Machine-learning estimates, not calculations

cubic CeO2(110) covered by fcc Pt(100)
functional: ML-estimated r2SCAN+rVV10
remark: this method failed a lab check: work of separation
interface separation energy: 1.7 J m-2